Approximate values: calculated results with some random noise added.

We consider Cu migration by the interstitial mechanism in GeO2 (P3121, α-quartz, charge +2, unpaired electrons: 1), for which the approximate r²SCAN migration barrier (along [0 0 1]) is about 0.65 eV.
At the approximate r²SCAN level, the migration barrier (in all three dimensions) for diffusion of interstitial B in zinc telluride (ZnTe) (q=-1) is 0.6 eV.
Estimated migration barrier (in all three dimensions) for diffusion of interstitial B in aluminum (Al) (approximate r²SCAN): about 0.80 eV.
With approximate HSE, the migration barrier (in all three dimensions) for diffusion of interstitial Cr in wurtzite beryllia (q=0, unpaired electrons: 4) is 1.8 eV.
Note that the approximate HSE migration barrier (along [1 0 0]) for Pd migration by the interstitial mechanism in HfZrO4 (Pc, ordered ferroelectric, charge 0) is about 1.01 eV.
Using approximate HSE, we find that the migration barrier (within the (0 0 1) plane) for Si-vacancy-assisted migration of Si-site Te in 4H-silicon carbide (q=+1, unpaired electrons: 1) is 6.34 eV.
For reference, the approximate HSE migration barrier (in all three dimensions) for diffusion of interstitial C in corundum aluminum oxide (q=-2) is 2.1 eV.
Note on Cd migration by the vacancy mechanism in CaF2 (Fm-3m, fluorite-type, on Ca's site, paired with a vacancy of Ca, charge -2): migration barrier (in all three dimensions) with approximate r²SCAN is about 2.55 eV.
